{"compound": "CsZr2F12", "space_group": "I4mm", "method": "ML-r2SCAN+rVV10", "valence-band hole effective mass [m0]": 10.1}
{"compound": "RbLiPuSe3", "space_group": "I-4", "method": "ML-r2SCAN+rVV10", "valence-band hole effective mass [m0]": 2.15}
{"compound": "Rb2S2O3·Tl2O", "space_group": "C2/m", "method": "ML-DFT-r2SCAN", "valence-band hole effective mass [m0]": 1.63}
{"compound": "GaB2As3", "space_group": "Cmc2_1", "method": "ML-r2SCAN, without spin-orbit coupling, averaged at 300 K, over all directions", "avg. m_h* [m0]": 0.34}